Estimates, from a fitted model

For each compound: ML-estimated band gap energy [electron volts]; ML-estimated polycrystalline bulk modulus [gigapascals]
P2S3, 3.11, 13.7
CaRbYS3, 3.89, 46.4
Tb4Ti(SO)4, 0.97, 101
La1.2Bi0.8S3, 1.22, 60
InCuSO, 1.45, 87
CsGeAsS5, 2.55, 17.0
Ho2Te3, 0.95, 43.8
La0.9Ce0.1P3O9, 7.69, 66
Mg5Te4Br2O12, 4.33, 43.2
TbV2BO8, 3.24, 120
Cd0.99Al0.01Te, 1.52, 41.7
HoTlO2F2, 3.52, 138
CuInLa3Se7, 1.82, 53
hexagonal K2MnH9 (P-62m, No. 189), 3.65, 19.0
In6.3Ga2.7AgTe14, 0.93, 28.7
GeAs0.98Au0.02, 0.96, 39.7